# Values estimated by a neural network for known or invented materials (not first-principles results)

Q: What does ML-r2SCAN+rVV10 with HSE06 band edges give for anti-Ruddlesden–Popper Ca4Bi2O (001) on cubic SrTiO3 (100)?
A: The band offset CBM(film) − CBM(substrate) is 1.5 eV.